Task: estimate the ML-r2SCAN+rVV10 with HSE06 band edges result for Ca(100) [Fm-3m] on top of Bi2Te3(0001) [R-3m] (remark: this method failed a lab check).
Answer: barrier height Φ_Bn -0.72 eV

Q: What does ML-r2SCAN+rVV10 with HSE06 band edges give for CoSi(110) [P2_13] on top of BaMg2P2(10-11) [P-3m1] (remark: this method failed a lab check)?
A: The barrier height Φ_Bn is 0.54 eV.

Q: What does ML-r2SCAN+rVV10 with HSE06 band edges give for YSi2(10-10) [P6/mmm] on top of Cu3TaSe4(110) [P-43m] (remark: this method failed a lab check)?
A: The barrier height Φ_Bn is 1.31 eV.

Q: What does ML-r2SCAN+rVV10 with HSE06 band edges give for Rh(111) [Fm-3m] on top of AgInTe2(110) [I-42d] (remark: this method failed a lab check)?
A: The barrier height Φ_Bn is -0.08 eV.

Task: estimate the ML-r2SCAN+rVV10 with HSE06 band edges result for MnPt(110) [P4/mmm] on top of BaBiO3(010) [C2/m] (remark: this method failed a lab check).
Answer: barrier height Φ_Bn -0.11 eV

Task: estimate the ML-r2SCAN+rVV10 with HSE06 band edges result for MoC(10-10) [P-6m2] on top of InSb(110) [F-43m] (remark: this method failed a lab check).
Answer: barrier height Φ_Bn -0.40 eV

Task: estimate the ML-r2SCAN+rVV10 with HSE06 band edges result for ZrTe2(0001) [P-3m1] on top of CaF2(110) [Fm-3m] (remark: this method failed a lab check).
Answer: barrier height Φ_Bn 5.43 eV

Task: estimate the ML-r2SCAN+rVV10 with HSE06 band edges result for WB2(10-12) [P6_3/mmc] on top of PbSe(111) [Fm-3m] (remark: this method failed a lab check).
Answer: barrier height Φ_Bn -0.16 eV

Q: What does ML-r2SCAN+rVV10 with HSE06 band edges give for Co2Si(100) [Pnma] on top of Te2SO7(010) [Pmn2_1] (remark: this method failed a lab check)?
A: The barrier height Φ_Bn is 1.29 eV.

Task: estimate the ML-r2SCAN+rVV10 with HSE06 band edges result for I4/mmm TiAl3(101) on I41/amd Mg2NF(001) (remark: this method failed a lab check).
Answer: barrier height Φ_Bn 0.99 eV

Q: What does ML-r2SCAN+rVV10 with HSE06 band edges give for Ni2Si(100) [Pnma] on top of CdO(100) [Fm-3m] (remark: this method failed a lab check)?
A: The barrier height Φ_Bn is -0.96 eV.

Q: What does ML-r2SCAN+rVV10 with HSE06 band edges give for ZrRu(110) [Pm-3m] on top of Sr2TiO4(001) [I4/mmm] (remark: this method failed a lab check)?
A: The barrier height Φ_Bn is -0.06 eV.

Q: What does ML-r2SCAN+rVV10 with HSE06 band edges give for LaPb3(100) [Pm-3m] on top of ZnS(110) [F-43m] (remark: this method failed a lab check)?
A: The barrier height Φ_Bn is 1.21 eV.

Q: What does ML-r2SCAN+rVV10 with HSE06 band edges give for TiAlN2(001) [P4/mmm] [rock salt (100)] on top of CaSe(100) [Fm-3m] (remark: this method failed a lab check)?
A: The barrier height Φ_Bn is 0.11 eV.

Q: What does ML-r2SCAN+rVV10 with HSE06 band edges give for Im-3m Nb(110) on R-3m KLaO2(10-14) (remark: this method failed a lab check)?
A: The barrier height Φ_Bn is 1.09 eV.

Task: estimate the ML-r2SCAN+rVV10 with HSE06 band edges result for NbSi2(10-10) [P6_222] on top of Sb2Te3(0001) [R-3m] (remark: this method failed a lab check).
Answer: barrier height Φ_Bn -0.15 eV